Fm-3m NaCl(100) on C2/c BiVO4(010) by ML-r2SCAN+rVV10 with HSE06 band edges => valence band offset ΔE_v (positive if lower in the substrate) -0.5 eV
K₂Pt (111) [Fm3̄m] on barium metasilicate (001) [P2₁2₁2₁] by ML-r2SCAN+rVV10 with HSE06 band edges => valence band offset ΔE_v (positive if lower in the substrate) 2.9 eV
P61 In2Se3(10-10) on R-3m NaYS2(10-14) by ML-r2SCAN+rVV10 with HSE06 band edges => valence band offset ΔE_v (positive if lower in the substrate) 0.7 eV
aluminum arsenate (0001) [P3₁21] on Ge₂As₂Te₅ (0001) [P3̄m1] by ML-r2SCAN+rVV10 with HSE06 band edges => valence band offset ΔE_v (positive if lower in the substrate) -3.8 eV
silver aluminum selenide (101) [I4̄2d] on germanium (100) [Fd3̄m] by ML-r2SCAN+rVV10 with HSE06 band edges => valence band offset ΔE_v (positive if lower in the substrate) -1.4 eV
indium borate (101̄1) [R3̄c] on copper indium sulfide (110) [I4̄2d] by ML-r2SCAN+rVV10 with HSE06 band edges => valence band offset ΔE_v (positive if lower in the substrate) -2.7 eV
R-3m BaSiF6(10-10) on Fddd RuAl2(101) by ML-r2SCAN+rVV10 with HSE06 band edges => valence band offset ΔE_v (positive if lower in the substrate) -6.8 eV
Si₃Ge (112) [P4̄m2] [diamond structure (110)] on barium orthotitanate (101̄) [P2₁/c] by ML-r2SCAN+rVV10 with HSE06 band edges => valence band offset ΔE_v (positive if lower in the substrate) 3.7 eV
praseodymium oxychloride (001) [P4/nmm] on molybdenum ditelluride (0001) [P6₃/mmc] by ML-r2SCAN+rVV10 with HSE06 band edges (remark: 4f levels left out) => valence band offset ΔE_v (positive if lower in the substrate) -2.9 eV
potassium hexachloroplatinate (100) [Fm3̄m] on tin dioxide (110) [P4₂/mnm] by ML-r2SCAN+rVV10 with HSE06 band edges => valence band offset ΔE_v (positive if lower in the substrate) 1.3 eV
Fm-3m Xe(111) on R-3m Bi2Te2Se(0001) by ML-r2SCAN+rVV10 with HSE06 band edges => valence band offset ΔE_v (positive if lower in the substrate) -2.8 eV
I4/mmm Bi2O2Se(112) on Fm-3m ZrO2(111) by ML-r2SCAN+rVV10 with HSE06 band edges => valence band offset ΔE_v (positive if lower in the substrate) 2.6 eV
P42/nmc ZrO2(001) on Cm AlGa3N4(010) [wurtzite (11-20)] by ML-r2SCAN+rVV10 with HSE06 band edges => valence band offset ΔE_v (positive if lower in the substrate) -1.8 eV
barium carbonate (001) [Pnma] on scandium vanadate (100) [I4₁/amd] by ML-r2SCAN+rVV10 with HSE06 band edges => valence band offset ΔE_v (positive if lower in the substrate) 1.2 eV
palladium disulfide (001) [Pbca] on CZTS (100) [I4̄], lattice match 2 by ML-r2SCAN+rVV10 with HSE06 band edges => valence band offset ΔE_v (positive if lower in the substrate) 0.9 eV
Ba₅Ta₄O₁₅ (0001) [P3̄m1] on strontium oxide (100) [Fm3̄m], lattice match 2 by ML-r2SCAN+rVV10 with HSE06 band edges => valence band offset ΔE_v (positive if lower in the substrate) -1.4 eV
silica (110) [I4̄2d] on hafnium disulfide (0001) [P3̄m1] by ML-r2SCAN+rVV10 with HSE06 band edges => valence band offset ΔE_v (positive if lower in the substrate) -3.1 eV
xenon (100) [Fm3̄m] on tin diselenide (0001) [P3̄m1] by ML-r2SCAN+rVV10 with HSE06 band edges => valence band offset ΔE_v (positive if lower in the substrate) -1.6 eV
BaAgSb (0001) [P6₃/mmc] on calcium telluride (100) [Fm3̄m] by ML-r2SCAN+rVV10 with HSE06 band edges => valence band offset ΔE_v (positive if lower in the substrate) 2.4 eV
Bi₂In₄S₉ (001) [P2₁/m] on Sc₄C₃ (110) [I4̄3d] by ML-r2SCAN+rVV10 with HSE06 band edges => valence band offset ΔE_v (positive if lower in the substrate) -1.9 eV
boron subphosphide (101̄1) [R3̄m] on strontium hydride chloride (001) [P4/nmm] by ML-r2SCAN+rVV10 with HSE06 band edges => valence band offset ΔE_v (positive if lower in the substrate) 1.0 eV
lanthanum oxyselenide (0001) [P3̄m1] on Ag₂BaGeS₄ (100) [I4̄2m] by ML-r2SCAN+rVV10 with HSE06 band edges => valence band offset ΔE_v (positive if lower in the substrate) -0.3 eV
indium vanadate (010) [Cmcm] on tin disulfide (0001) [P3̄m1] by ML-r2SCAN+rVV10 with HSE06 band edges => valence band offset ΔE_v (positive if lower in the substrate) -2.7 eV
molybdenum disulfide (0001) [R3m] on CaMg₂As₂ (0001) [P3̄m1] by ML-r2SCAN+rVV10 with HSE06 band edges => valence band offset ΔE_v (positive if lower in the substrate) -1.0 eV